Machine-learning estimates, not calculations

* P-6m2 MoP(10-10) on Fd-3m C(111): ML-r2SCAN+rVV10 (remark: this method failed a lab check: work of separation) work of separation 4.66 J/m²
* hexagonal perovskite Ba5Nb4O15(0001)/monoclinic Nb2O5(100): ML-r2SCAN+rVV10 work of separation 0.65 J/m²
* cubic TlBr(110)/rhombohedral BaSiF6(11-20): ML-r2SCAN+rVV10 work of separation 0.25 J/m²
* monoclinic TaSb2(001)/trigonal HfSe2(0001): ML-r2SCAN+rVV10 (remark: this method failed a lab check: work of separation) work of separation 1.12 J/m²